Formula & Theory & Remark & Schottky barrier Φ$_{n}$ [eV] \\
\hline
GaSe monolayer/Sn(100) interface & ML-r2SCAN+rVV10 with HSE06 band edges & this method failed a lab check & 0.86 \\
MoSSe monolayer (S side down)/PdTe$_{2}$ interface & ML-r2SCAN+rVV10 with HSE06 band edges & this method failed a lab check & 0.49 \\
InSe monolayer/Sc(0001) interface & ML-r2SCAN+rVV10 with HSE06 band edges & this method failed a lab check & 0.91 \\
PdS$_{2}$ monolayer/Sb(01$\bar{1}$2) interface & ML-r2SCAN+rVV10 with HSE06 band edges & this method failed a lab check & 0.48 \\
WS$_{2}$ monolayer/RuAl(110) interface & ML-r2SCAN+rVV10 with HSE06 band edges & this method failed a lab check & 0.84 \\
MoS$_{2}$ monolayer/HfSiS interface & ML-r2SCAN+rVV10 with HSE06 band edges & this method failed a lab check & 0.66 \\
monolayer α-In2Se3 (tetrahedral In down) on Sb(01-12) & ML-r2SCAN+rVV10 with HSE06 band edges & this method failed a lab check & 0.35 \\
monolayer SnS on Pd(100) & ML-r2SCAN+rVV10 with HSE06 band edges & this method failed a lab check & 0.84 \\
GeS monolayer/NiTe$_{2}$ interface & ML-r2SCAN+rVV10 with HSE06 band edges & this method failed a lab check & 1.35 \\
monolayer MoS2 on Pt3Sn(111) & ML-r2SCAN+rVV10 with HSE06 band edges & this method failed a lab check & 0.69 \\
PtSe$_{2}$ monolayer/Co(10$\bar{1}$0) interface & ML-r2SCAN+rVV10 with HSE06 band edges & this method failed a lab check & 1.10 \\
WSi$_{2}$N$_{4}$ monolayer/Ca$_{2}$N interface & ML-r2SCAN+rVV10 with HSE06 band edges & this method failed a lab check & 0.20 \\
ZrSe$_{3}$ monolayer/TiSe$_{2}$ interface & ML-r2SCAN+rVV10 with HSE06 band edges & this method failed a lab check & 0.81 \\
SnSe$_{2}$ monolayer/TaS$_{2}$ interface & ML-r2SCAN+rVV10 with HSE06 band edges & this method failed a lab check & 0.92 \\
arsenene monolayer/PtTe interface & ML-r2SCAN+rVV10 with HSE06 band edges & this method failed a lab check & 1.10 \\
PtS$_{2}$ monolayer/Sn(101) interface & ML-r2SCAN+rVV10 with HSE06 band edges & this method failed a lab check & 0.78 \\
monolayer ZrS2 on HfSiS & ML-r2SCAN+rVV10 with HSE06 band edges & this method failed a lab check & 0.26 \\
monolayer phosphorene on Rh(100) & ML-r2SCAN+rVV10 with HSE06 band edges & this method failed a lab check & 0.38 \\
ZrS$_{3}$ monolayer/Mo(111) interface & ML-r2SCAN+rVV10 with HSE06 band edges & this method failed a lab check & 0.03 \\
SnSe monolayer/ZrSiSe interface & ML-r2SCAN+rVV10 with HSE06 band edges & this method failed a lab check & 1.40 \\
MoSSe monolayer (Se side down)/VSe$_{2}$ interface & ML-r2SCAN+rVV10 with HSE06 band edges & this method failed a lab check & 1.45 \\
monolayer PbI2 on NbN(100) & ML-r2SCAN+rVV10 with HSE06 band edges & this method failed a lab check & 0.09 \\
WSe$_{2}$ monolayer/Sb(01$\bar{1}$2) interface & ML-r2SCAN+rVV10 with HSE06 band edges & this method failed a lab check & 0.75 \\
BiOBr monolayer/PtTe$_{2}$ interface & ML-r2SCAN+rVV10 with HSE06 band edges & this method failed a lab check & -0.28 \\
MoSe$_{2}$ monolayer/In(101) interface & ML-r2SCAN+rVV10 with HSE06 band edges & this method failed a lab check & 0.41 \\
WSSe monolayer (S side down)/Co(0001) interface & ML-r2SCAN+rVV10 with HSE06 band edges & this method failed a lab check & 0.58 \\
monolayer MoTe2 on HfTe2 & ML-r2SCAN+rVV10 with HSE06 band edges & this method failed a lab check & 1.10 \\
antimonene monolayer/Mo(111) interface & ML-r2SCAN+rVV10 with HSE06 band edges & this method failed a lab check & 1.03 \\
MoS$_{2}$ monolayer/TaS$_{2}$ interface & ML-r2SCAN+rVV10 with HSE06 band edges & this method failed a lab check & 1.71 \\
MoSi$_{2}$N$_{4}$ monolayer/RuO$_{2}$(110) interface & ML-r2SCAN+rVV10 with HSE06 band edges & this method failed a lab check & 1.49 \\
ZrS$_{2}$ monolayer/Cd(0001) interface & ML-r2SCAN+rVV10 with HSE06 band edges & this method failed a lab check & 0.27 \\